Machine-learning estimates for possibly hypothetical materials (not calculations).

ML-r2SCAN+rVV10 run on a-Ga₁₂Ge₄₃S₄₅ (remark: a learned potential made the glass) finished: average bond length = 2.376 Å
ML-r²SCAN run on NdMg₂AcO₆ in No. 146 finished: phonon contribution to the Helmholtz free energy (T = 50 K) = 58.6 meV per atom
ML-r²SCAN run on LaBaNi₂B₂N₂ in No. 99 finished: worst-axis ρ0λ = 45.4 ×10⁻¹⁶ Ω m²
ML-r²SCAN run on GdMn₃C in No. 221 finished: net magnetization = 0.397 μB per atom